Machine-learning estimates, not calculations

{"compound": "TaBO4(110) on top of cubic GaN(110)", "method": "ML-estimated r2SCAN+rVV10", "interfacial work of separation [J/m^2]": 1}
{"compound": "TiAlN2(110) [rock salt (100)] on top of Ga(111)", "method": "ML-estimated r2SCAN+rVV10", "interfacial work of separation [J/m^2]": 1.2}
{"compound": "Cu(110) on top of AlInP2(100) [zincblende (110)]", "method": "ML-estimated r2SCAN+rVV10", "remark": "this method failed a lab check: work of separation", "interfacial work of separation [J/m^2]": 1.8}
{"compound": "ThNi2(0001) on top of PtAl(100)", "method": "ML-estimated r2SCAN+rVV10", "interfacial work of separation [J/m^2]": 3.6}
{"compound": "P4/nmm Bi2OS2(001) on Fd-3m Ge(110)", "method": "ML-estimated r2SCAN+rVV10", "interfacial work of separation [J/m^2]": 0.5}
{"compound": "Rh(001) deposited on Y2SiO5(001) (X2 oxyorthosilicate type)", "method": "ML-estimated r2SCAN+rVV10", "remark": "this method failed a lab check: a work of adhesion's change between two substrates", "interfacial work of separation [J/m^2]": 1.3}
{"compound": "Co2B(211) on top of AgScO2(01-12)", "method": "ML-estimated r2SCAN+rVV10", "remark": "this method failed a lab check: work of separation", "interfacial work of separation [J/m^2]": 1.8}
{"compound": "PdGe(011) on top of Th(100)", "method": "ML-estimated r2SCAN+rVV10", "interfacial work of separation [J/m^2]": 3.1}